Estimates for ideal, clean interfaces

{"formula": "Pm-3m NbO(100)/I4/mmm Ca4Bi2O(001) junction", "xc": "ML-estimated r²SCAN+rVV10", "remark": "this method failed a lab check: work of separation", "separation work [J/m²]": 1.13}
{"formula": "Pm-3m YAg(110)/Imma BaPbO3(001) junction", "xc": "ML-estimated r²SCAN+rVV10", "remark": "this method failed a lab check: work of separation", "separation work [J/m²]": 4.78}
{"formula": "Pnma IrSi(010)/Pm-3m ErMg(111) junction", "xc": "ML-estimated r²SCAN+rVV10", "separation work [J/m²]": 3.53}
{"formula": "Fd-3m LuIr2(111)/Pm-3m SrMg(111) junction", "xc": "ML-estimated r²SCAN+rVV10", "separation work [J/m²]": 2.87}